Estimates, from a fitted model

Each compound, then its ML-estimated band gap energy [electronvolts]
C2/c BaMn(SiO3)2: 4.57
P3221 SrCu2GeS3.2Se0.8: 2.40
C0.6Ru0.4: 1.15
BaLi2SiSe4: 3.21
BaCo2(P2O7)2: 2.84
NaLaGeS4: 3.28
Rb2SnBr3Cl2.97F0.03: 3.17
Ba4WN4F2: 2.48
CsPbBr2.2Cl0.8: 2.45
Ga3P2As: 2.08
FeLaS3: 0.58
P321 Sr3Ga2Si4O14: 6.01
NiMo2O6F2: 2.63
SrZnTe2O6: 3.77
NaFe6O3N3H4: 1.44
Cd3Sc0.04Sb1.97Te0.03: 0.41
Hg0.9Cd0.1S: 1.29
SnBrCl: 3.53
Ca2FeOs0.7Ir0.3O6: 0.90
LiLu3(ClO2)2: 6.01
AlSnAsSe: 1.01
Ti0.79Zr0.21O2: 3.30
GdRhO3: 1.74
InP0.78Sb0.22: 0.90